Properties predicted by machine learning for real and hypothetical materials:

crystal & symmetry & functional & heat of formation [eV/atom] \\
\hline
orthorhombic YNi2C2 (yttrium nickel carbide) & Fddd & ML-r²SCAN & -0.30 \\
YCoSi2 & Cmcm & ML-r²SCAN & -0.75 \\
monoclinic Rb2FeCl2F2 & C2/m & ML-r²SCAN+U & -2.37 \\
Pd3Sc & I4122 & ML-r²SCAN & -0.83 \\